Within ML-HSE06 hybrid DFT, a missing Ca atom (V(Ca)) in Ca₂MgBi₂ (P2₁/c, #14) (remark: further charges may be stable) is found to have a transition level ε(0/−1) measured from the VBM of 0.0 eV. Interstitial O in Ca2Nb2O7 (C2/m) was studied in ML-HSE06 hybrid DFT (remark: further charges may be stable), where its transition level ε(0/−1) measured from the VBM equals 2.9 eV. A missing O atom (V(O)) in PdTi₉O₂₀ (I4̄, #82) was studied in ML-HSE06 hybrid DFT (remark: further charges may be stable), where its transition level ε(0/−1) measured from the VBM equals 2.3 eV. Sb-site Sn (Sn(Sb)) in Al₂BiSb (I4̄2d, #122) was studied in ML-r2SCAN+rVV10 with HSE06 band edges (remark: further charges may be stable), where its transition level ε(0/−1) measured from the VBM equals 0.0 eV. Te-site F (F(Te)) in GeSiTe₄ (I4̄, #82) was studied in ML-r2SCAN with HSE06 band edges (remark: further charges may be stable), where its transition level ε(0/−1) measured from the VBM equals 0.5 eV. Sb vacancy in SmSbO4 (P21/c) was studied in ML-r2SCAN with HSE06 band edges (remark: further charges may be stable; 4f levels left out), where its transition level ε(0/−1) measured from the VBM equals 2.0 eV. Br on Se's site in YPSe3 (P21/m) was studied in ML-HSE06 hybrid DFT (remark: further charges may be stable), where its transition level ε(0/−1) measured from the VBM equals 1.2 eV. Ta-site W (W(Ta)) in TaON (tantalum oxide nitride) (P2₁/c, #14) was studied in ML-HSE06 hybrid DFT (remark: further charges may be stable), where its transition level ε(0/−1) measured from the VBM equals 2.8 eV.